Crystal, Symmetry, Method, Absorption threshold for vertical transitions at α = 1 μm⁻¹ [eV]
LiTl3Nb4O9(PO4)2, Ama2, ML-r2SCAN shifted to the HSE06 gap, 4.13
KCdLuCl6, C2/c, ML-r2SCAN+rVV10 shifted to the HSE06 gap, 5.94
RbNaAsH2SeS3, I4/m, ML-r2SCAN shifted to the HSE06 gap, 2.93
Li12Sn3TeS12, C2/m, ML-r2SCAN shifted to the HSE06 gap, 2.45
RhGeTe, Pbca, ML-r2SCAN shifted to the HSE06 gap + SOC, 0.83
Ca2Sn3O8, C2/m, ML-r2SCAN shifted to the HSE06 gap, 4.74
Mg2TeS, P3m1, ML-r2SCAN+rVV10 shifted to the HSE06 gap, 3.33
Sr2BaSb2, Ibam, ML-r2SCAN+rVV10 shifted to the HSE06 gap, 1.42